ML estimates for real and hypothetical materials (not simulated directly):

Compound  Symmetry  System  Theory  Remark  E_vac − E_VBM [eV]
DyBi2O4F  P4/mmm  (001) surface  ML-r2SCAN+rVV10  4f levels left out  6.17
Ag3NiTa7Zr2O24  P63mc, No. 186  (10-10) surface  ML-r2SCAN+U  -  6.51